Values estimated by a neural network for possibly hypothetical materials (not simulated directly).

With ML-r²SCAN, we obtain for Zr6TaFeIr8Rh (P2_1/m, no. 11) a plasma frequency along the direction where it is highest of 3.76 eV.